Machine-learning estimates, not calculations

I-42d CuBS2(101) on Fm-3m Rb2TeCl6(100); ML-estimated r²SCAN+rVV10; work per unit area to separate the interface into two free surfaces: 0.32 J/m²
R-3m NaInS2(10-14) on F-43m ZnS(100); ML-estimated r²SCAN+rVV10; work per unit area to separate the interface into two free surfaces: 0.72 J/m²
cubic Al (111)/trigonal SiO2 (10-10); ML-estimated r²SCAN+rVV10 (remark: this method failed a lab check: work of separation); work per unit area to separate the interface into two free surfaces: 2.41 J/m²
hexagonal Zr5Al3C (10-11)/rhombohedral RbSmSe2 (10-14); ML-estimated r²SCAN+rVV10 (remark: this method failed a lab check: work of separation); work per unit area to separate the interface into two free surfaces: 1.48 J/m²
Al (001)/Sr-terminated SrVO3 (001); ML-estimated r²SCAN+rVV10 (remark: this method has passed no lab check, and failed one on pairs that react); reversible work per unit area to separate the interface into two free surfaces: 0.77 J/m²
orthorhombic NiGe (101)/tetragonal Dy2O2Te (103); ML-estimated r²SCAN+rVV10 (remark: this method failed a lab check: work of separation); work per unit area to separate the interface into two free surfaces: 1.25 J/m²
P4/nmm BaZrN2(001) on Fd-3m Co3O4(100); ML-estimated r²SCAN+rVV10; work per unit area to separate the interface into two free surfaces: 2.87 J/m²
TiN (001)/KCl (110); ML-estimated r²SCAN+rVV10 (remark: this method failed a lab check: a work of adhesion's change between two substrates); reversible work per unit area to separate the interface into two free surfaces: 0.41 J/m²
cubic InP (100)/cubic RbF (100); ML-estimated r²SCAN+rVV10; work per unit area to separate the interface into two free surfaces: 0.46 J/m²
Fm-3m Be2C(111) on I-42m Cu2CdGeTe4(103); ML-estimated r²SCAN+rVV10; work per unit area to separate the interface into two free surfaces: 0.66 J/m²
cubic TiRu (100)/tetragonal MgH2 (100); ML-estimated r²SCAN+rVV10 (remark: this method failed a lab check: work of separation); work per unit area to separate the interface into two free surfaces: 2.79 J/m²
tetragonal WSi2 (110)/cubic NiSi2 (111); ML-estimated r²SCAN+rVV10; work per unit area to separate the interface into two free surfaces: 2.55 J/m²
cubic MgPd (110)/rhombohedral Bi (01-15); ML-estimated r²SCAN+rVV10; work per unit area to separate the interface into two free surfaces: 1.25 J/m²
trigonal SiO2 (10-11)/cubic OsSi (100); ML-estimated r²SCAN+rVV10; work per unit area to separate the interface into two free surfaces: 2.3 J/m²
Co(0001) on MgF2(100) (rutile structure); ML-estimated r²SCAN+rVV10 (remark: this method failed a lab check: a work of adhesion's change between two substrates); reversible work per unit area to separate the interface into two free surfaces: 0.37 J/m²
cubic BaMoO3 (111)/rhombohedral InF3 (11-20); ML-estimated r²SCAN+rVV10 (remark: this method failed a lab check: work of separation); work per unit area to separate the interface into two free surfaces: 2.59 J/m²
orthorhombic BaMgF4 (010)/orthorhombic OsP2 (101); ML-estimated r²SCAN+rVV10; work per unit area to separate the interface into two free surfaces: 0.36 J/m²
Pnnm FeAs2(010) on Pmc21 ScAlN2(100) [wurtzite (11-20)]; ML-estimated r²SCAN+rVV10; work per unit area to separate the interface into two free surfaces: 1.53 J/m²
Fm-3m Pt(100) on C2/m Nb6C5(021); ML-estimated r²SCAN+rVV10; work per unit area to separate the interface into two free surfaces: 4.13 J/m²
cubic ZnTe (111)A/cubic PbS (111); ML-estimated r²SCAN+rVV10; work per unit area to separate the interface into two free surfaces: 0.34 J/m²
hexagonal Pt2Ge (10-10)/monoclinic TiS3 (001); ML-estimated r²SCAN+rVV10 (remark: this method failed a lab check: work of separation); work per unit area to separate the interface into two free surfaces: 0.81 J/m²
Sc (0001)/YAlO3 (100); ML-estimated r²SCAN+rVV10 (remark: this method failed a lab check: a work of adhesion's change between two substrates); reversible work per unit area to separate the interface into two free surfaces: 2.26 J/m²
cubic Fe3Si (110)/cubic ScRh3 (110); ML-estimated r²SCAN+rVV10; work per unit area to separate the interface into two free surfaces: 4.64 J/m²
hexagonal Nb2AlC (0001)/tetragonal Pa (110); ML-estimated r²SCAN+rVV10; work per unit area to separate the interface into two free surfaces: 4.22 J/m²